Properties predicted by machine learning for possibly hypothetical materials.

Crystal & Space group & System & Theory & Remark & Result \\
\hline
As1 B1 Ca1 Ir2 & No. 129 & (102) surface & ML-r2SCAN & - & specific surface energy 1.13 J m⁻² \\
Na2 S1 & No. 225 & Na hopping between interstitial positions, ion charge: 1, path: the easiest & ML-HSE06 on a learned potential's paths & - & migration barrier 0.53 eV \\
Ca3 Cd3 Ga1 Na1 Te8 & No. 2 & - & ML-r2SCAN & - & shear elastic modulus 13.0 GPa \\
InAs0.5625P0.4375/In0.625Al0.3125Ga0.0625As on Si0.75Ge0.25(001) & - & - & ML-HSE06 + spin-orbit coupling & this method failed a lab check & conduction band offset (In$_{0.625}$Al$_{0.3125}$Ga$_{0.0625}$As relative to InAs$_{0.5625}$P$_{0.4375}$) 0.26 eV \\
Sc2Mg2N & P-3m1 & - & ML-r2SCAN & - & plasma frequency ω$_{p}$ 3.85 eV \\
NaSbO3/PbHf0.5Ti0.5O3 on La0.5Y0.5ScO3(001) & - & - & an ML model of a dielectric-dependent hybrid + spin-orbit coupling & this method failed a lab check & valence band offset (NaSbO$_{3}$ relative to PbHf$_{0.5}$Ti$_{0.5}$O$_{3}$) -1.56 eV \\
Cd3 N1 Zr3 & No. 227 & (111) surface & ML-RPBE & - & RPBE ΔE$_{ads}$(*O) -3.04 eV \\
Ca26AgF54 & Immm & - & ML-r2SCAN & - & predicted band gap E$_{g}$ 1.21 eV \\
Hf3 O8 Th1 & No. 141 & - & ML-r2SCAN and HSE06 & - & electronic contribution to the dielectric constant 4.28 \\
monolayer ZrS2 on Sn(101) & - & - & ML-r2SCAN+rVV10 & - & energy per unit area to separate the interface into unrelaxed slabs 0.47 J m⁻² \\
La12 Pd1 Pt5 & No. 12 & - & ML-r2SCAN+rVV10 & - & predicted band gap E$_{g}$ 0.00 eV \\
C7H14O6 & C2 & (101) surface, from the bulk band edges & ML-HSE06 & - & ionization energy 7.22 eV \\
Mo5 O2 & No. 15 & (331) surface & ML-r2SCAN & - & specific surface energy 2.20 J m⁻² \\
Ba1 Bi1 Cd1 K2 Sb1 & No. 186 & - & ML-r2SCAN+rVV10 & - & Tr(κ$_{L}$)/3 of the isotopically pure material at 300 K (BTE, r2SCAN functional) 0.88 W m-1 K-1 \\
Ag6 La5 Sr1 & No. 2 & - & ML-r2SCAN & - & plasma frequency ω$_{p}$ 2.96 eV \\
Ca1 Gd2 Te4 & No. 12 & point defect $\mathrm{Te_{Gd}}$ & ML-r2SCAN+rVV10 with HSE06 band edges & further charges may be stable & transition level ε(0/-) measured from the VBM 0.84 eV \\
amorphous 75.1GeO$_{2}$-15.6B$_{2}$O$_{3}$-9.2SiO$_{2}$ (mol%) & - & - & ML-r2SCAN & a learned potential made the glass & ε(0) 4.94 \\
Co14 Fe1 Ge1 & No. 123 & (100) surface & ML-r2SCAN & - & vacuum work function 4.52 eV \\
Mg1 P2 Sn1 & No. 122 & evaluated at temperature T = 300 K & ML-r2SCAN+rVV10 & - & lattice thermal conductivity without isotope scattering 20.5 W m-1 K-1 \\
HfAl on amorphous Al2O3 & - & - & ML-r2SCAN & a learned potential made the glass; this method failed a lab check & Φ$_{m}$,eff 3.76 eV \\
a-DyO$_{0.91}$N$_{0.39}$/GaN interface & - & - & ML-r2SCAN with hybrid band edges & a learned potential made the glass; this method failed a lab check; 4f levels left out & electron tunneling barrier 0.76 eV \\
Ba6 Nb4 O18 Si1 & No. 166 & - & ML-r2SCAN & - & electronic contribution to the dielectric constant 4.41 \\
Si2 Y1 Zn2 & No. 139 & (001) surface & ML-PBEsol & - & vacuum work function 4.06 eV \\
monolayer MoSe2 on ZrSiS & - & - & ML-r2SCAN+rVV10 with HSE06 band edges & this method failed a lab check & electron Schottky barrier 1.06 eV \\
cubic MgSe(100) covered by tetragonal ZrSiO$_{4}$(100) & - & - & ML-r2SCAN+rVV10 & this method failed a lab check & interface separation energy 0.83 J m⁻² \\
Ti3Ni4Bi2Sb2 & I-42m & (100) surface, from the bulk band edges & ML-r2SCAN+rVV10 & - & ionization energy 4.36 eV \\
SrZr$_{x}$Sn$_{1-x}$O$_{3}$ (x = 0.5)/KNbO$_{3}$ heterostructure, (001) orientation, at the in-plane lattice constant of SrTiO$_{3}$ & - & - & an ML model of a dielectric-dependent hybrid + spin-orbit coupling & this method failed a lab check & valence band offset (SrZr$_{0.5}$Sn$_{0.5}$O$_{3}$ relative to KNbO$_{3}$) -0.52 eV \\
B1 In1 Nb2 & No. 166 & (20-25) surface & ML-r2SCAN & - & hydrogen adsorption energy calculated with the r²SCAN functional -1.00 eV \\
Ti5Si4(100) [P4_12_12] on K2PtCl6(111) [Fm-3m] & - & - & ML-r2SCAN+rVV10 with HSE06 band edges & this method failed a lab check & electron Schottky barrier 0.40 eV \\
β-(Al$_{x}$Ga$_{1-x}$)$_{2}$O$_{3}$ (x = 0.75)/β-AlGaO$_{3}$ heterostructure, (010) orientation, at the in-plane lattice constant of β-Al$_{1.25}$Ga$_{0.75}$O$_{3}$ & - & - & an ML model of a dielectric-dependent hybrid + spin-orbit coupling & this method failed a lab check & conduction band offset (β-AlGaO$_{3}$ relative to β-Al$_{1.5}$Ga$_{0.5}$O$_{3}$) -0.42 eV \\
C5 Mo4 P1 Ta5 & No. 191 & - & ML-r2SCAN & - & predicted band gap E$_{g}$ 0.00 eV \\
Ir6 Si7 Zn7 & No. 160 & - & ML-r2SCAN & - & α$_{V}$/3 at 300 K 9.2 ppm/°C \\